Estimated by a model fitted to DFT

Q: What does ML-predicted HSE06 give for a complex of a single Nb atom replacing Zn and Ge at a site normally held by In at nearest-neighbour separation in crystalline InGaZnO4, with Ga and Zn ordered in rows (remark: shallow levels aren't counted)?
A: The thermodynamic charge transition level (+4/+3) from the valence band is 1.96 eV.

Q: What does ML-HSE06 give for the O monovacancy in the first coordination shell of substitutional Be on the Hf site in HfO2 in Pca21 (remark: shallow levels aren't counted)?
A: The -1/-2 thermodynamic level (from VBM) is 4.76 eV.

Task: estimate the estimated HSE06 result for the nearest-neighbour pair of Re substituting for Ga and substitutional Mn on the Ga site in wurtzite GaN (remark: shallow levels aren't counted).
Answer: ε(0/-1) − E_V 3.01 eV

Q: What does surrogate HSE06 give for an Al atom occupying a Si site paired with O substituting for Si in α-quartz SiO2 (remark: shallow levels aren't counted)?
A: The location of ε(+1/0) above the valence band edge is 1.45 eV.

Q: What does surrogate HSE06 give for an extra Fe atom between lattice sites in the first coordination shell of an interstitial Fe atom in diamond cubic Si in Fd-3m (remark: shallow levels aren't counted)?
A: The ε(+2/+1) referenced to the valence band edge is 0.39 eV.

Q: What does estimated HSE06 give for a complex of an Al atom occupying a Mo site and Cl at a S site in 2H-MoS2 in P63/mmc (remark: shallow levels aren't counted)?
A: The position of the 0/-1 level above the VBM is 0.03 eV.

Task: estimate the ML-estimated HSE06 result for substitutional Te on the O sublattice paired with an O atom at an interstitial site in β-Ga2O3 (remark: shallow levels aren't counted).
Answer: thermodynamic +4/+3 level above the valence band 0.91 eV

Task: estimate the surrogate HSE06 result for P on O's site next to Sn on In's site in bixbyite In2O3 (remark: shallow levels aren't counted).
Answer: ε(+4/+2) above the valence band maximum 1.32 eV

Q: What does surrogate HSE06 give for an extra, interstitial Ni atom beside Sn at a C site in β-SiC (remark: shallow levels aren't counted)?
A: The position of the +1/0 level above the VBM is 1.13 eV.

Q: What does ML-HSE06 give for the Sc_Al-Na_i pair in 2H-AlN (remark: shallow levels aren't counted)?
A: The transition level above valence band (+1/-1) is 5.21 eV.

Q: What does estimated HSE06 give for a nearest-neighbor pair of interstitial nickel and a vacant calcium site in CaF2 in Fm-3m (remark: shallow levels aren't counted)?
A: The ε(0/-1) referenced to the valence band edge is 4.77 eV.

Q: What does ML-estimated HSE06 give for the N_O-Ta_Sr complex in tetragonal SrTiO3 (remark: shallow levels aren't counted)?
A: The +8/+7 charge-state transition energy above the VBM is 0.97 eV.